Surrogate-model predictions

Fm-3m NbC(100) deposited on F-43m GaAs(110) / ML-predicted r2SCAN+rVV10 (remark: this method failed a lab check: work of separation) / work of separation (WoS): 0.69 J/m2
Zr(0001)–N-terminated Ta2N(0001) interface / ML-predicted r2SCAN+rVV10 (remark: this method has passed no lab check, and failed one on pairs that react) / interfacial cleavage energy: 4.64 J/m2
P213 PtAl(110) on Pna21 BeSiN2(010) / ML-predicted r2SCAN+rVV10 (remark: this method failed a lab check: work of separation) / work of separation (WoS): 2.19 J/m2
Ccce AuSn4(001) on P63/mmc Hf(0001) / ML-predicted r2SCAN+rVV10 / work of separation (WoS): 2.86 J/m2
Fm-3m Au(100) deposited on Fm-3m NaI(110) / ML-predicted r2SCAN+rVV10 (remark: this method failed a lab check: work of separation) / work of separation (WoS): 0.63 J/m2
P63/mmc Mo2GaC(10-12) deposited on Cmcm YSi(111) / ML-predicted r2SCAN+rVV10 / work of separation (WoS): 2.47 J/m2
P63/mmc WB2(0001) on Pm-3m NbIr3(110) / ML-predicted r2SCAN+rVV10 / work of separation (WoS): 5.89 J/m2
Pm-3m ScPt(110) deposited on Pm-3m ScPd3(100) / ML-predicted r2SCAN+rVV10 / work of separation (WoS): 3.3 J/m2